{"formula": "CuYSrS₃", "sg": "Cmcm, orthorhombic", "xc": "ML-r2SCAN meta-GGA", "static ε_r": 14.5}
{"formula": "ZrGeO₃", "sg": "R-3, rhombohedral", "xc": "ML-r²SCANh", "static ε_r": 18.0}
{"formula": "Bi₄Te₅Se", "sg": "Cm, monoclinic", "xc": "ML-r²SCAN and r²SCAN+rVV10", "static ε_r": 83}
{"formula": "Ba3SnSi2O8", "sg": "P-1", "xc": "ML-r2SCAN meta-GGA", "static ε_r": 15.1}
{"formula": "TaNdS₄", "sg": "C2/c, monoclinic", "xc": "ML-DFT (PBEsol)", "static ε_r": 17.4}
{"formula": "SnGaCa₃Ge₇P₁₉", "sg": "C2, monoclinic", "xc": "ML-r2SCAN meta-GGA", "static ε_r": 18.5}
{"formula": "TiHfAg₂O₅", "sg": "Cmm2, orthorhombic", "xc": "ML-r2SCAN meta-GGA", "static ε_r": 30.3}
{"formula": "Cu3Mo4Pb9O24", "sg": "Ia-3", "xc": "ML-r2SCAN meta-GGA", "static ε_r": 39.3}
{"formula": "LiInGeTe4", "sg": "I-4", "xc": "ML-r²SCAN and r²SCAN+rVV10", "static ε_r": 11.4}
{"formula": "CdCr₂O₄ (cadmium chromite)", "sg": "Amm2, orthorhombic", "xc": "ML-r²SCAN+U and HSE06", "static ε_r": 10.8}
{"formula": "Rb6CuSi2O8", "sg": "P-1", "xc": "ML-r²SCAN and HSE06", "static ε_r": 7.0}
{"formula": "Pt5SeS4", "sg": "C2", "xc": "ML-r²SCAN and r²SCAN+rVV10", "static ε_r": 15.3}
{"formula": "RbLi₂Ga₂Lu₃O₉", "sg": "P2/c, monoclinic", "xc": "ML-r2SCAN meta-GGA", "static ε_r": 11.9}
{"formula": "ZrO(NO₃)₂ (zirconium oxynitrate)", "sg": "P2₁, monoclinic", "xc": "ML-r²SCAN+rVV10 and PBEsol+U", "static ε_r": 7.0}
{"formula": "AlGa3P4", "sg": "F-43m", "xc": "ML-r2SCAN meta-GGA", "static ε_r": 10.9}
{"formula": "V₄MnZnK₄O₁₄", "sg": "P4₂/m, tetragonal", "xc": "ML-r²SCAN+U and HSE06", "static ε_r": 8.0}
{"formula": "AlNaK₂P₂", "sg": "Ibam, orthorhombic", "xc": "ML-r²SCAN and r²SCAN+rVV10", "static ε_r": 9.6}
{"formula": "YNaTeSe", "sg": "Immm, orthorhombic", "xc": "ML-r²SCAN and r²SCAN+rVV10", "static ε_r": 13.8}
{"formula": "SnGeSeS", "sg": "P2₁/m, monoclinic", "xc": "ML-r²SCAN and r²SCAN+rVV10", "static ε_r": 23.0}
{"formula": "CoK₂Si₄O₁₀", "sg": "P-1, triclinic", "xc": "ML-r²SCAN+U and HSE06", "static ε_r": 5.77}
{"formula": "TiMn₂Ge₃PdPt₂O₁₅", "sg": "C2/m, monoclinic", "xc": "ML-r²SCAN+U, with HSE06's ε∞", "static ε_r": 14.0}
{"formula": "ZrNF", "sg": "P21/c", "xc": "ML-r2SCAN meta-GGA", "static ε_r": 21.0}
{"formula": "Sr3Zr2Ti(BO3)6", "sg": "P-1", "xc": "ML-r2SCAN meta-GGA", "static ε_r": 12.3}
{"formula": "SnFeLa₂O₆", "sg": "R-3, rhombohedral", "xc": "ML-r²SCAN+U and HSE06", "static ε_r": 25.7}
{"formula": "RuFeLaSrO₆", "sg": "P2₁, monoclinic", "xc": "ML-r²SCAN+U, with HSE06's ε∞", "static ε_r": 28.5}
{"formula": "TaCuBi₂O₆", "sg": "P2₁/c, monoclinic", "xc": "ML-r2SCAN meta-GGA", "static ε_r": 76}
{"formula": "TiAgLaO₄", "sg": "P4/nmm, tetragonal", "xc": "ML-r2SCAN meta-GGA", "static ε_r": 33.5}
{"formula": "Cu(H3PO4)2(H2PO4)2", "sg": "P-1", "xc": "ML-r²SCAN+U+rVV10 and HSE06", "static ε_r": 4.82}
{"formula": "V₂BaO₂F₈", "sg": "P-1, triclinic", "xc": "ML-r²SCAN and r²SCAN+rVV10", "static ε_r": 7.6}
{"formula": "AlB₁₂H₁₂", "sg": "P-1, triclinic", "xc": "ML-r2SCAN meta-GGA", "static ε_r": 4.52}
{"formula": "BiSiO₄", "sg": "P-1, triclinic", "xc": "ML-r²SCANh", "static ε_r": 14.2}
{"formula": "B6WS2O18", "sg": "Pbcn", "xc": "ML-DFT (PBEsol)", "static ε_r": 5.59}